Neural-network predictions for known or invented materials

amorphous silicon calcium boron oxynitride (Si0.68Ca0.26B0.06O0.635N0.716) was studied in ML-r²SCAN+rVV10 (remark: a learned potential made the glass), where its density equals 2.8 g/cm³.
non-crystalline Si$_{22.8}$B$_{10.4}$Sr$_{5.4}$Mg$_{2.9}$O$_{36.9}$N$_{21.7}$ was studied in ML-r²SCAN+rVV10 (remark: a learned potential made the glass), where its density equals 2.8 g/cm³.
amorphous Ge9Te46S45 was studied in ML-r²SCAN+rVV10 (remark: a learned potential made the glass), where its density equals 4.3 g/cm³.
amorphous Fe0.69Si0.22B0.05Nb0.04 was studied in ML-DFT (r2SCAN) (remark: a learned potential made the glass), where its density equals 6.9 g/cm³.
amorphous W60Si22Co18 oxide was studied in ML-r²SCAN+rVV10 (remark: a learned potential made the glass), where its density equals 4.9 g/cm³.
Within ML-r²SCAN+rVV10, amorphous Hf0.73Al0.16Sr0.11O1.81 (remark: a learned potential made the glass) is found to have a density of 8.1 g/cm³.
amorphous Ti31Pb29Y25Bi15 oxide was studied in ML-r²SCAN+rVV10 (remark: a learned potential made the glass), where its density equals 6.5 g/cm³.
Within ML-r²SCAN+rVV10, amorphous silicon scandium aluminum oxynitride (Si0.7Sc0.16Al0.14O0.722N0.752) (remark: a learned potential made the glass) is found to have a density of 3.0 g/cm³.